Output of a DFT surrogate.

Ba4Y3F17 (space group P1), K on Ba's site by ML-r²SCAN with HSE06 band edges (remark: further charges may be stable) -> transition level above valence band (0/-1) 2.40 eV
monoclinic Ca₅SnS₆ (space group C2/m, monoclinic), Sn antisite on the S site by ML-r²SCAN+rVV10 with HSE06 band edges (remark: further charges may be stable) -> transition level above valence band (0/-1) 1.59 eV
GaAlN2 (space group P3m1), Fe on Ga's site by ML-HSE06 (remark: further charges may be stable) -> transition level above valence band (0/-1) 3.17 eV
orthorhombic AgVSe₃·H₂Se (space group Pnma, orthorhombic), N-on-Se substitution by ML-HSE06 (remark: further charges may be stable) -> transition level above valence band (0/-1) 0.39 eV